Properties predicted by machine learning for real and hypothetical materials.

Task: estimate the ML-r2SCAN+rVV10 result for Ni3S8 (R-3, no. 148).
Answer: formation energy -0.31 eV/atom

Q: What does ML-DFT (r2SCAN) give for the (001) surface of ZrZn2In (P4/mmm)?
A: The surface energy is 1.52 J/m2.

Task: estimate the ML-r2SCAN+rVV10 result for WSSe monolayer (S side down) on an Au(110) electrode.
Answer: unrelaxed work of separation 0.76 J/m²

Q: What does ML-r2SCAN+rVV10 with HSE06 band edges give for SnS2 monolayer on a TaN(100) electrode (remark: this method failed a lab check)?
A: The electron barrier is 0.34 eV.

Task: estimate the ML-DFT (r2SCAN) result for AgS4W2 (101) (P-1, no. 2).
Answer: ionization potential 5.13 eV

Task: estimate the ML-DFT (r2SCAN) result for AgCu4Ge (P-3m1, no. 164).
Answer: plasma frequency 6.99 eV

Q: What does ML-DFT (r2SCAN) give for ScAl3Se6 (P-31c) (temperature: 300)?
A: The mean lattice thermal conductivity with one isotope of each element at 300 K by the Boltzmann equation in r2SCAN is 3.4 W/(m K).

Task: estimate the ML-hybrid DFT (HSE06) result for La(Ru) in O6RuW (C2/m, no. 12) (remark: further charges may be stable).
Answer: transition level above valence band (0/-1) 0.42 eV

Task: estimate the ML-r2SCAN+rVV10 with HSE06 band edges result for the Er(10-10) [P6_3/mmc]/SnSe(100) [Pnma] interface (remark: this method failed a lab check; 4f levels left out).
Answer: electron barrier 0.04 eV

Task: estimate the ML-hybrid DFT (HSE06) result for Pd2Se4Si (I4/m, no. 87).
Answer: predicted band gap 1.53 eV

Q: What does ML-DFT (r2SCAN) give for Al2BeSe4 (Fd-3m, no. 227)?
A: The electronic permittivity by r2SCAN is 7.07.

Task: estimate the ML-DFT (r2SCAN) result for V(N) (q = 0) in B3H2N3 (P2_1/m, no. 11) (N-rich chemical potentials).
Answer: formation energy 5.98 eV